Values estimated by a neural network for materials that may not exist (not first-principles results).

With ML-r2SCAN, we obtain for the Ca-Mn-Rh compound Ca$_{4}$MnRh$_{12}$ [Im$\bar{3}$m] a plasma frequency of 4.3 eV. With ML-r²SCAN+rVV10 with HSE06 band edges, we obtain for an orthorhombic V$_{2}$B$_{3}$(010)/cubic C(110) Schottky contact, coincidence cell 2 (remark: this method failed a lab check) an electron barrier of 4.3 eV.